Properties predicted by machine learning for possibly hypothetical materials (not calculations):

We ran ML-r²SCAN+rVV10 with HSE06 band edges on Cu(001) on BaWO4(101) (scheelite structure) and found that its electron barrier is 2.44 eV.